Within ML-r²SCAN, PrSc7Mo12O48 (space group P1) (remark: 4f moments left out) is found to have a lead of parallel spins over the best other order of -1 meV per magnetic atom.
C16H14N2OS (space group P21) was studied in ML-r²SCAN, where its vibrational free energy (1000 K) equals 44 meV/atom.
La2IrZn5 (space group Cmcm) was studied in ML-r²SCAN, where its sunlight absorbed by an opaque piece equals 34.6 %.
Hf9Mn4In16Fe3O48 (space group Fdd2) was studied in ML-r²SCAN+U, where its volume equals 12.6 Å³/atom.